Compound, Method, Remark, Result
ZnO/Al0.3125Ga0.6875N on In0.3125Al0.5625Ga0.125N(0001), ML-HSE06 + SOC, this method failed a lab check, valence band offset of ZnO with respect to Al₀.₃₁₂₅Ga₀.₆₈₇₅N 0.18 eV
In₀.₂₅Ga₀.₇₅As/Al₀.₆₂₅Ga₀.₃₇₅As₀.₅₆₂₅Sb₀.₄₃₇₅ grown on In₀.₂₅Al₀.₇₅As(110), ML-HSE06 + SOC, this method failed a lab check, valence band offset of In₀.₂₅Ga₀.₇₅As with respect to Al₀.₆₂₅Ga₀.₃₇₅As₀.₅₆₂₅Sb₀.₄₃₇₅ -0.18 eV
In₀.₃₇₅Ga₀.₆₂₅As₀.₇₅P₀.₂₅/In₀.₂₅Al₀.₇₅As₀.₅P₀.₅ grown on GaAs(001), ML-HSE06 + SOC, this method failed a lab check, valence band offset of In₀.₃₇₅Ga₀.₆₂₅As₀.₇₅P₀.₂₅ with respect to In₀.₂₅Al₀.₇₅As₀.₅P₀.₅ 0.62 eV
Zn₀.₁₈₇₅Mg₀.₈₁₂₅Te/AlAs₀.₅₆₂₅Sb₀.₄₃₇₅ grown on ZnTe(001), ML-HSE06 + SOC, this method failed a lab check, valence band offset of Zn₀.₁₈₇₅Mg₀.₈₁₂₅Te with respect to AlAs₀.₅₆₂₅Sb₀.₄₃₇₅ -0.72 eV
Si₀.₈₇₅Ge₀.₁₂₅/Si₀.₅Ge₀.₅ grown on Si₀.₇₁₈₇₅Ge₀.₂₈₁₂₅(001), ML-HSE06 + SOC, this method failed a lab check, valence band offset of Si₀.₈₇₅Ge₀.₁₂₅ with respect to Si₀.₅Ge₀.₅ -0.32 eV
GaAs/Zn₀.₉₃₇₅Mg₀.₀₆₂₅Se grown on GaAs(001), ML-HSE06 + SOC, this method failed a lab check, valence band offset of GaAs with respect to Zn₀.₉₃₇₅Mg₀.₀₆₂₅Se 0.95 eV
Al₀.₄₃₇₅Ga₀.₅₆₂₅P₀.₃₁₂₅Sb₀.₆₈₇₅/Zn₀.₈₇₅Cd₀.₁₂₅S₀.₅Se₀.₃₇₅Te₀.₁₂₅ grown on MgSe(001), ML-HSE06 + SOC, this method failed a lab check, valence band offset of Al₀.₄₃₇₅Ga₀.₅₆₂₅P₀.₃₁₂₅Sb₀.₆₈₇₅ with respect to Zn₀.₈₇₅Cd₀.₁₂₅S₀.₅Se₀.₃₇₅Te₀.₁₂₅ 1.08 eV
In0.5Ga0.5As0.9375Sb0.0625/InP on InP(001), ML-HSE06 + SOC, this method failed a lab check, valence band offset of In₀.₅Ga₀.₅As₀.₉₃₇₅Sb₀.₀₆₂₅ with respect to InP 0.53 eV